Output of a DFT surrogate for possibly hypothetical materials

| Formula | Symmetry | System | Functional | Result |
|---|---|---|---|---|
| tetragonal MgPd9Ga2 | P4/mmm | - | ML-r²SCAN | bulk elastic modulus 165 GPa |
| tetragonal zinc silicon diarsenide | I-42d | - | ML-r²SCAN | optical permittivity ε_opt 11.0 |
| PtVSe4 | Cm | - | ML-HSE | predicted electronic band gap 0.29 eV |
| monoclinic Cs2BaNa3YMgI12 | Cm | (201) face | ML-r²SCAN | specific surface energy 0.12 J/m² |